# A fitted model's guesses for real and hypothetical materials (not calculations)

Q: What does ML-r²SCAN on a learned potential's paths give for barium diffusion via vacancies in gamma-Ba₄Ta₂O₉ in P6₃/m, no. 176 (ion charge: 2, path: the easiest)?
A: The migration barrier is 1.05 eV.

Task: estimate the ML-r²SCAN on a learned potential's paths result for oxygen diffusion via vacancies in strontium hexaaluminate (SrAl₁₂O₁₉) (ion charge: -2, path: the easiest).
Answer: migration barrier 1.44 eV

Task: estimate the ML-r²SCAN on a learned potential's paths result for Ho migration by the vacancy mechanism in Ho2Sn2O7 in P-1 (charge: 3, path: the easiest).
Answer: migration barrier 2.81 eV

Task: estimate the ML-HSE06 on a learned potential's paths result for arsenic diffusion via vacancies in Ga₃AlAs₄ in Cm, no. 8 (ion charge: -3, path: the easiest).
Answer: migration barrier 1.74 eV

Task: estimate the ML-r²SCAN on a learned potential's paths result for nickel diffusion via vacancies in HfNi₂ in I4/mmm, no. 139 (path: the easiest).
Answer: migration barrier 0.78 eV

Q: What does ML-r²SCAN+rVV10 on a learned potential's paths give for neptunium diffusion via vacancies in PuNp₂Sb₅ in C222₁, no. 20 (path: the easiest)?
A: The migration barrier is 1.97 eV.

Task: estimate the ML-r²SCAN on a learned potential's paths result for interstitial gallium diffusion in TiAl3-type TaGa₃ (path: the easiest).
Answer: migration barrier 0.64 eV

Q: What does ML-r²SCAN on a learned potential's paths give for Ti migration by the interstitial mechanism in Ti7GeO16 in Pc (charge: 1, path: the easiest)?
A: The migration barrier is 2.05 eV.